Estimates, from a fitted model

For each compound: ML-estimated band gap [eV]; ML-estimated modulus of elasticity [gigapascals]; ML-estimated modulus of compression [GPa]; ML-estimated Debye temperature [K]; ML-estimated static permittivity
MgCd3S4O12 4.9 56 49 320 8.0
CsLaZnS3 3.5 40.5 27 200 11
Y2NiMnS6 0.8 90 69 320 18
Pb0.67La0.22Zr0.93Ti0.07O3 (space group P4mm) 3.8 137 110 380 110
Cs2Ge4O9 4.6 101 73 360 9
Li0.99Na0.01GaTe2 2.2 32.3 30 190 9
Sr2BaSi2O7 (space group P-42_1m) 6.5 111 90 430 10
SrS0.99O0.01 4.3 85 56 320 9